These calculated values have been blurred a little, so none is exact.

Result for a $\mathrm{Na_{Sn}}$-$\mathrm{N_{O}}$ pair in romarchite (SnO), approximate HSE06 hybrid DFT level, pair binding energy for neutral defects (energy released on pairing): about -0.94 eV.
When Au on Si's site next to S on Si's site in diamond cubic Si (Fd-3m) is treated with approximate HSE06 hybrid DFT, the pair binding energy for neutral defects (energy released on pairing) is about 2.2 eV.
The pair binding energy for neutral defects (energy released on pairing) that approximate HSE06 hybrid DFT assigns to Cl on Te's site next to a vacancy of Te in zinc-blende CdTe (F-43m) (remark: the host may rearrange around Cl_Te–v_Te(+1)) is 0.56 eV.
The value we adopt for the approximate HSE06 hybrid DFT pair binding energy for neutral defects (energy released on pairing) of a $\mathrm{F_{i}}$-$\mathrm{La_{Hf}}$ pair in baddeleyite-type HfO$_{2}$ (remark: the host may rearrange around La_Hf–F_i(0); the host may rearrange around F_i(0); F_i can rearrange into a lower defect) is about 2.2 eV.
We report the approximate HSE06 hybrid DFT pair binding energy for neutral defects (energy released on pairing) for a $\mathrm{Y_{Hf}}$-$\mathrm{Si_{Hf}}$ pair in ferroelectric orthorhombic HfO$_{2}$ as about 1.37 eV.
Approximate HSE06 hybrid DFT pair binding energy for neutral defects (energy released on pairing) for a $\mathrm{O_{i}}$-$\mathrm{C_{Si}}$ pair in zinc-blende Si$_{0.5}$Ge$_{0.5}$ (an ordered alloy) (remark: C_Si–O_i(0) can rearrange into a lower defect; C_Si(0) can rearrange into a lower defect): 0.31 eV.
The pair binding energy for neutral defects (energy released on pairing) obtained with approximate HSE06 hybrid DFT for a $\mathrm{Y_{Al}}$-$\mathrm{C_{Al}}$ pair in α-Al$_{2}$O$_{3}$ is about 0.48 eV.
Our approximate HSE06 hybrid DFT estimate of the pair binding energy for neutral defects (energy released on pairing) for a $\mathrm{N_{Se}}$-$\mathrm{Al_{Zn}}$ pair in cubic ZnSe is about 3.0 eV.
